ML-r2SCAN+rVV10 predicts that Cu(111) on a GaPO₄(011̄2) substrate (remark: this method failed a lab check) has a work of separation W_sep of 0.87 J/m^2.

ML-HSE06 with spin-orbit coupling where it matters, over all directions gives Mg₂BaS₃ (space group Cc, No. 9) an electron effective mass of 0.52 m₀.

ML-DD-RSH-CAM gives a nitrogen-on-oxygen substitution (NO) in AgMgAsO₄ (space group I4̄, No. 82) (remark: further charges may be stable) a (0/−) level relative to the valence band maximum of 3.97 eV.

ML-r2SCAN gives Hf₂ReZn (space group Fm3̄m, No. 225) a Drude plasma energy ħΩ_p of 4.68 eV.

ML-r2SCAN gives BaYPt₂In₂ (space group P3̄m1, No. 164) a G-modulus of 18.4 GPa.

ML-r2SCAN with HSE06 band edges predicts that a samarium-on-strontium substitution (Sm_Sr) in Sr₂V₂O₇ (space group C2/m, No. 12) (in the growth that favours it most) (remark: further charges may be stable) has a formation energy ΔEf with the Fermi level at the center of the bandgap of -0.51 eV.

ML-r2SCAN with hybrid band edges gives an a-Si₀.₇Sn₀.₃O₂/1L WSe₂ gate stack (remark: a learned potential made the glass; this method failed a lab check) a conduction-band edge of Si₀.₇Sn₀.₃O₂ above that of WSe₂ of 0.10 eV.

ML-HSE06 with spin–orbit coupling predicts that the junction between In₀.₂₅Ga₀.₇₅As₀.₂₅Sb₀.₇₅ and Ga₀.₄₃₇₅Al₀.₅₆₂₅P₀.₅₆₂₅Sb₀.₄₃₇₅ on a (001) In₀.₈₇₅Al₀.₁₂₅As substrate (remark: this method failed a lab check) has a conduction-band edge of Ga₀.₄₃₇₅Al₀.₅₆₂₅P₀.₅₆₂₅Sb₀.₄₃₇₅ above that of In₀.₂₅Ga₀.₇₅As₀.₂₅Sb₀.₇₅ of 0.21 eV.

ML-HSE06 predicts that Mg2FeScW2O8 (space group Pmma) has an E_form of -2.41 eV per atom.

ML-RPBE gives the GdHfSb(001) surface (space group I4/mmm, No. 139) an energy of adsorption of OOH (GGA-RPBE) of 1.93 eV.

ML-r2SCAN gives Sr₆Y₂W₃O₁₈ (space group R3̄m, No. 166) an electron effective mass of 1.49 m₀.

ML-r2SCAN+rVV10 gives the Li₅Nb₄SbF₃₀(112̄0) surface (space group P3, No. 143) an ionization potential of 10.24 eV.

ML-r2SCAN predicts that CaTa₂Nb₂O₆ (space group P4/mmm, No. 123) has a G-modulus of 125 GPa.

ML-r2SCAN predicts that Ca₃MoMn₂ (space group P4/mmm, No. 123) has an estimated energy band gap of 0.00 eV.

ML-r2SCAN gives AlHf₂(PO₄)₃ (space group Pccn, No. 56) (remark: without LO-TO splitting) a highest-frequency Γ mode without LO–TO splitting of 1251 cm⁻¹.

ML-PBEsol predicts that Li₂MgHf₃O₈ (space group P4₃32, No. 212) has a bulk modulus B of 103 GPa.

ML-r2SCAN with HSE06 band edges predicts that a magnesium-on-lithium substitution (MgLi) in Li₃PO₄ (space group Pmn2₁, No. 31) (in the growth that favours it most) (remark: further charges may be stable) has a formation energy ΔEf with the Fermi level at the center of the bandgap of 0.24 eV.

ML-r2SCAN+rVV10 gives Cs₂K₃Mg₂SiF₁₃ (space group P1, No. 1) a G-modulus of 20.8 GPa.

an ML model of a dielectric-dependent hybrid with spin–orbit coupling predicts that the junction between KTaₓSb₁₋ₓO₃ (x = 0.5) and PbZrₓTi₁₋ₓO₃ (x = 0.5) on a (001) LaScO₃ substrate (remark: this method failed a lab check) has a valence-band edge of KTa₀.₅Sb₀.₅O₃ above that of PbZr₀.₅Ti₀.₅O₃ of -1.27 eV.

ML-r2SCAN predicts that Co₄Cu (space group Cccm, No. 66) has a mean linear CTE at room temperature of 12.2 ppm/°C.

ML-r2SCAN gives the Ca₂ZnHfS₅(100) surface (space group Cmc2₁, No. 36) (from the bulk band edges) an ionization potential of 5.55 eV.

ML-HSE06 with spin–orbit coupling gives the junction between Zn₀.₂₅Cd₀.₇₅S₀.₃₁₂₅Te₀.₆₈₇₅ and Al₀.₅₆₂₅Ga₀.₄₃₇₅As₀.₀₆₂₅Sb₀.₉₃₇₅ on a (001) GaSb substrate (remark: this method failed a lab check) a valence-band edge of Zn₀.₂₅Cd₀.₇₅S₀.₃₁₂₅Te₀.₆₈₇₅ above that of Al₀.₅₆₂₅Ga₀.₄₃₇₅As₀.₀₆₂₅Sb₀.₉₃₇₅ of -0.64 eV.

an ML model of an optimally tuned hybrid with spin-orbit coupling gives C₁₁H₉Cl₂NO₅ (space group P1̄, No. 2) an estimated energy band gap of 4.79 eV.

ML-r2SCAN+rVV10 predicts that Be2Zn3C6O6F16 (space group R-3c) has a G-modulus of 17.0 GPa.

ML-optB86b-vdW predicts that InBi2Sb3Te2 (space group P4/nmm) has an estimated energy band gap of 0.00 eV.

ML-r2SCAN+rVV10 with HSE06 band edges gives monolayer PbI2 on Cu(100) (remark: this method failed a lab check) an electron Schottky barrier of -0.16 eV.

ML-r2SCAN+rVV10 gives amorphous 70.1SiO2–22.7La2O3–7.1In2O3 (mol%) (remark: a learned potential made the glass) an elastic modulus (E) of 76 GPa.

ML-r2SCAN gives the CdGeAs₂(101) surface (space group I4̄2d, No. 122) an E_surf of 0.65 J/m^2.

ML-r2SCAN+rVV10 gives Os(0001) on a N-ended Ta₂N(0001) substrate (remark: this method failed a lab check) a work of separation W_sep of 2.97 J/m^2.

ML-r2SCAN+rVV10 predicts that monolayer MoSSe (S side down) on Mg(0001) has a work of separation without relaxation of 0.70 J/m^2.

ML-r2SCAN gives an isolated Cr impurity in fcc Ag a heat of solution with respect to the pure elemental solute of 0.70 eV.

ML-r2SCAN predicts that Sc6Pt2SeN3 (space group C2/m) has a G-modulus of 74 GPa.